These calculated values have been blurred a little, so none is exact.

The approximate DFT-HSE06 ΔE_seg (GaAs bulk → interface) for Bi in place of As or P at the interface of In0.5Ga0.5P on GaAs(001) (1.56×10¹⁴ per cm²) is 0.0 eV.
For a system consisting of a v_N-C_N pair in h-BN (remark: C_N–v_N(-1) has rearranged away from the named sites; at or just beyond a band edge in HSE06), the approximate PBE0 (2−/1−) thermodynamic transition level below the conduction band edge is about 0.86 eV.
The value we adopt for the approximate DFT-r2SCAN shift in band alignment of In₀.₅Al₀.₅As with respect to InP of substitutional Ga on the Al or In site at the In₀.₅Al₀.₅As/InP(001) heterointerface (1.43×10¹⁴ per cm²) is about -0.01 eV.
The work of separation per unit area that approximate r²SCAN+rVV10 assigns to CaCl₂(100) on Ca₄As₂O(001) is 0.36 J/m².
For Mn migration by the interstitial mechanism in BN (F-43m, zinc-blende, charge 0, unpaired electrons: 1) (remark: If the spin changes on the way, to 3 unpaired electrons, the barrier in r2SCAN could be as low as 1.60 eV; If the spin changes on the way, to 3 unpaired electrons, the barrier in HSE06 could be as low as 1.38 eV), approximate DFT-HSE06 gives the 3D migration barrier as 1.79 eV.
Q: What is the approximate DFT-HSE06 pairing energy (neutral pair from neutral constituents, isolated defects minus complex) for a Mg_Si-Al_Si pair in low quartz (SiO₂) (remark: the host may rearrange around Al_Si–Mg_Si(0); the host may rearrange around Mg_Si(0))? A: 2.1 eV.
Question: For an InP/Al₀.₁₈₇₅In₀.₈₁₂₅P heterostructure on a (001) In₀.₈₁₂₅Al₀.₁₈₇₅P substrate, what is the valence band offset (InP relative to In₀.₈₁₂₅Al₀.₁₈₇₅P) in approximate HSE06 with spin–orbit coupling? Answer: 0.09 eV.
Q: What is the approximate DFT-r2SCAN energy barrier for migration within the (0 0 1) plane for diffusion of interstitial Mo in BN (P6₃/mmc, hexagonal, 2+ charge state, unpaired electrons: 2)? A: 1.51 eV.
The approximate DFT-r2SCAN functional places the pairing energy (Ga_Si¹⁻ + Si_C¹⁺ ⇌ (Ga_Si-Si_C)⁰, isolated defects minus complex) for a Si_C-Ga_Si pair in 4H-SiC (remark: Ga_Si–Si_C can rearrange into a lower defect) at 0.90 eV.
System: Cu(001) on Zr-ended SrZrO3(010) (orthorhombic perovskite structure) (remark: this method failed a lab check: a work of adhesion's change between two substrates); functional: approximate r²SCAN+rVV10; interface separation energy: 1.1 J/m².
Here the upper bound to the energy barrier for 2D migration in the (1 0 0) plane for vanadium migration by the interstitial mechanism in Al2O3 (C2/m, θ-phase, charge +3, unpaired electrons: 2) is given by approximate DFT-r2SCAN as about 1.25 eV.
The 3D migration barrier obtained with approximate DFT-r2SCAN for vacancy-assisted diffusion of substitutional F on O sites in Y₂O₃ (Ia-3, bixbyite, 1+ charge state) is 2.23 eV.
Approximate DFT-r2SCAN segregation energy at the most favourable site for Mg-doped Pt at 500 K: about 0.0 eV.
For the (1−/0) thermodynamic transition level below the conduction band edge of v_O in ordered Hf₀.₅Zr₀.₅O₂ (Pc, an ordered alloy), approximate DFT-HSE06 yields 0.41 eV.
Approximate DFT-r2SCAN metastable (4+/5+) thermodynamic transition level above the valence band edge for N_O in ferroelectric orthorhombic HfO₂ (remark: the host may rearrange around N_O(+5); N_O(+5) may not be converged): -0.54 eV.
Going by approximate DFT-r2SCAN, the [0 1 0] migration barrier for Zn migration by the interstitial mechanism in Al2O3 (C2/m, θ-phase, charge +2) should be 0.7 eV.
